- Co2TiB6 in P6/mmm: ML-r2SCAN R at λ = 633 nm 53.6 %
- AlGa3Mg2 in P-4m2: ML-r2SCAN R at λ = 633 nm 69.1 %
- Hf6CoCu in I4/mmm: ML-r2SCAN R at λ = 633 nm 57.2 %
- CaCrRu2C in P4/mmm: ML-r2SCAN R at λ = 633 nm 53.0 %
- GaW2B in R-3m: ML-r2SCAN R at λ = 633 nm 50.2 %
- Mn3PtCa3Ge2 in P-62m: ML-r2SCAN R at λ = 633 nm 50.5 %
- BaSc2OsGe in P4/nmm: ML-r2SCAN R at λ = 633 nm 44.9 %
- Sn2Rh4Al3 in C2/m: ML-r2SCAN R at λ = 633 nm 50.1 %
- CoAlNi4 in Pmc2_1: ML-r2SCAN R at λ = 633 nm 65.5 %
- Pd6SrSi4 in P-3m1: ML-r2SCAN R at λ = 633 nm 54.5 %
- WTaZr2 in Imma: ML-r2SCAN R at λ = 633 nm 54.2 %
- CuIn2S4 in Fd-3m: ML-r2SCAN R at λ = 633 nm 9.7 %
- Ti6Sb2Zn in P-62m: ML-r2SCAN R at λ = 633 nm 52.3 %
- Zr3HTe in Cmcm: ML-r2SCAN R at λ = 633 nm 52.5 %
- Hf2VPtN in P4/mmm: ML-r2SCAN R at λ = 633 nm 48.9 %
- AlNi5 in Cmmm: ML-r2SCAN R at λ = 633 nm 66.8 %
- LaFeTeAl in F-43m: ML-r2SCAN R at λ = 633 nm 44.1 %
- La2MgZn3Ag4 in P-4m2: ML-r2SCAN R at λ = 633 nm 68.1 %
- Rh5Y2B2Sb in P4/mbm: ML-r2SCAN R at λ = 633 nm 49.2 %
- Sc2VC3 in C2/m: ML-r2SCAN R at λ = 633 nm 46.5 %
- Ca2Sr4Ge2C in P4/mmm: ML-r2SCAN R at λ = 633 nm 39.9 %
- In2Rh4Ca3 in C2/m: ML-r2SCAN R at λ = 633 nm 54.3 %
- Mg6InSiNiSnGe2 in F-43m: ML-r2SCAN R at λ = 633 nm 52.4 %
- WRh2Cr2TiTa4 in Cmmm: ML-r2SCAN R at λ = 633 nm 61.0 %
- AuSn2Ga12Zn6Sc5Ba4 in P-4m2: ML-r2SCAN R at λ = 633 nm 57.7 %
- Rh9Ni9Mg4Y2 in P4/mmm: ML-r2SCAN R at λ = 633 nm 64.3 %
- Co5B2 in Pm-3m: ML-r2SCAN R at λ = 633 nm 59.9 %
- Pt3Te in I-4: ML-r2SCAN R at λ = 633 nm 58.8 %
- WSi12P6 in R-3: ML-r2SCAN R at λ = 633 nm 39.6 %
- Zr3Ga3NiIr6Rh5 in C2/c: ML-r2SCAN R at λ = 633 nm 57.7 %
- Ga4AuPd in Fddd: ML-r2SCAN R at λ = 633 nm 63.8 %
- Pt2AsTe in P-6m2: ML-r2SCAN R at λ = 633 nm 70.6 %